compound; symmetry; case; functional; remark; result
rubidium thallium chromium oxide (Rb3TlCr2O8); P-3m1; -; ML-r2SCAN; -; energy separation between the two highest valence bands 0.603 eV
strontium iridium indium germanide (SrIr4In2Ge4); I-42m; -; ML-r2SCAN; -; minimum lattice thermal conductivity 0.809 W m⁻¹ K⁻¹
Sr2Ti2SnCO10; C2/m; -; ML-HSE06; -; estimated lowest direct energy gap with spin–orbit effects 4.56 eV
holmium cobalt boride (HoCo4B); Pc; -; ML-r2SCAN; 4f moments left out; magnitude of the spin polarisation of the Fermi-level density of states 38.7 %
Mg2Al4GaGe2Au8; P4mm; -; ML-r2SCAN; -; quasi-static Q_LSPR (−ε_1/ε_2) at 633 nm 0.70
Ni6SnGeTeO14; P-1; -; ML-r²SCAN+U; -; longitudinal sound velocity 6.61 km s⁻¹
In-Cu-Al compound In2CuAl4; C2/m; -; ML-r2SCAN; -; product of resistivity and electron mean free path along the most favourable axis 8.2 ×10⁻¹⁶ Ω m²
CuAsO4; Cmmm; -; ML-r2SCAN; -; FM stabilisation energy against the most favourable competing order -41 meV per magnetic atom
SrZnPF; P4/nmm; -; ML-r2SCAN; -; phonon free energy at 600 K -135 meV atom⁻¹
potassium manganese chromium fluoride (K2MnCrF6); I4/m; -; ML-r²SCAN+U+rVV10 shifted to the HSE06 gap; -; estimated E_onset − E_g 0.388 eV
indium bismuth platinum sulfide (In7BiPt2S17); C2/c; -; ML-r²SCAN+rVV10; -; estimated lowest direct bandgap 0.84 eV
Sc3Al2Ga3O12; Ia-3d; -; ML-r2SCAN; -; DOS-weighted average phonon frequency ω_av 409 cm⁻¹
barium magnesium nitride (Ba2MgN2); Ibam; -; ML-r2SCAN; -; estimated derivative of the smallest direct gap with respect to ln V 1.30 eV
Sc-Cu-Ga compound Sc2CuGa; P4/mmm; -; ML-r2SCAN; -; product of resistivity and electron mean free path along the most favourable axis 12.5 ×10⁻¹⁶ Ω m²
Ni9InGa2; P4/mmm; -; ML-r2SCAN; -; crystal binding energy relative to isolated atoms 4.36 eV atom⁻¹
MnSnS3; Pnma; interstitial Na; ML-r²SCAN+rVV10, against HSE06's band edges; -; ionization energy of the deepest defect level, measured from the nearer band edge 0.147 eV